Learned estimates of DFT results for materials that may not exist:

At the ML-HSE06 level, Mg4TeSeCl4O6 [Pnma, No. 62] shows an electronic contribution to the dielectric constant of 3.1.
At the ML-r2SCAN level, AlCu2Se3 [Cc, No. 9] shows a compression modulus of 72 GPa.
At the ML-HSE06 level, Cd5OS4 [P-4m2] shows an estimated band gap of 1.6 eV.
According to ML-r2SCAN, AlNb3SrSiO12 [P1, No. 1] (for T = 300 K) has a monoisotopic lattice thermal conductivity of 2.4 W/(m·K).
At the ML-r2SCAN level, a-Zn10Te90 (remark: a learned potential made the glass) shows a static dielectric constant of 35.
At the ML-r2SCAN+rVV10 level, ZnAl3PS4 [P1] (remark: without LO-TO splitting) shows a highest optical phonon frequency at Γ of 496 1/cm.
According to ML-r2SCAN+rVV10, PdTl2Sb4Se8 [P-1, No. 2] has a ΔE_f of -0.3 eV per atom.
At the ML-r2SCAN level, CuScTeO6 [P42nm] shows a shear modulus of 88 GPa.
According to ML-r2SCAN, Sn6Co5Ga2ZnNb2Te6 [Pm, No. 6] has a shear modulus of 49 GPa.
At the ML-r2SCAN+rVV10 with HSE06 band edges level, Fm-3m KI(110) on R-3m CsICl2(01-12) shows a valence band discontinuity ΔE_v (positive if higher in the film) of 0.5 eV.
At the ML-r2SCAN level, a-Sb24Ge1Te75 (remark: a learned potential made the glass) shows a static dielectric constant of 42.
According to ML-r2SCAN+rVV10, amorphous Si79Ag21 oxide (remark: a learned potential made the glass) has a mass per unit volume of 3.0 g/cc.
At the ML-r2SCAN level, HfH2 on AlGaN2(10-10) shows an interface energy of 0.5 J m⁻².
At the ML-r2SCAN+rVV10 with HSE06 band edges level, Fm-3m SrO(100) on P-31m BaSb2O6(10-12) shows a valence band discontinuity ΔE_v (positive if higher in the film) of 1.6 eV.
According to ML-RPBE, the (0 0 1) surface plane of Ir6Fe5W [Immm, No. 71] has a N adsorption energy (RPBE) of -0.6 eV.
At the ML-r2SCAN level, Pd2Ta3Ca12S15 [Cm, No. 8] shows a compression modulus of 62 GPa.